Estimated by a model fitted to DFT

## I41/amd MoB(001) on Pm-3m VIr3(100)
estimated r2SCAN+rVV10 results
ideal work of separation: 6.15 J m-2

## Ru (0001) (P63/mmc) deposited on Mg2PN3 (100) (Cmc21)
estimated r2SCAN+rVV10 results
remark: this method failed a lab check: work of separation
ideal work of separation: 1.85 J m-2

## NbO (100) (Pm-3m) deposited on TbZn (110) (Pm-3m)
estimated r2SCAN+rVV10 results
ideal work of separation: 2.79 J m-2

## PdSe2 (001) (Pbca) deposited on FeP2 (101) (Pnnm)
estimated r2SCAN+rVV10 results
ideal work of separation: 1.24 J m-2

## NaHoS2 (10-14) (R-3m) deposited on AlGaAs2 (100) (P-4m2) [zincblende (110)]
estimated r2SCAN+rVV10 results
ideal work of separation: 0.67 J m-2

## R-3m Bi(01-15) on F-43m CdS(100)
estimated r2SCAN+rVV10 results
remark: this method failed a lab check: work of separation
ideal work of separation: 0.36 J m-2

## HfSi2 (001) (Cmcm) deposited on ZrTe (10-11) (P-6m2)
estimated r2SCAN+rVV10 results
ideal work of separation: 2.37 J m-2

## NbB (001) (Cmcm) deposited on ZnS (110) (F-43m)
estimated r2SCAN+rVV10 results
remark: this method failed a lab check: work of separation
ideal work of separation: 1.73 J m-2